Properties predicted by machine learning for real and hypothetical materials (not first-principles results):

[ML-r2SCAN] IrMg9In2 (space group P4/mmm): RMS Fermi velocity = 8.0 ×10⁵ m/s
[ML-r2SCAN+U shifted to the HSE06 gap] NaHf4O5(O2)2 (space group P2/c): static electronic birefringence = 0.253
[ML-r2SCAN] Zr10Ti2Mo3C14 (space group C2/m): average speed of sound = 5.55 km s⁻¹
[ML-r2SCAN+rVV10 and r2SCAN] MgCl2 (space group Ibam): binding energy of the electron polaron = 80 meV